Surrogate-model predictions

baddeleyite-type HfO2, Hf-on-O substitution with an interstitial Cu atom as its nearest neighbour by estimated HSE06 (remark: shallow levels aren't counted) => -1/-2 level below the conduction band minimum 0.51 eV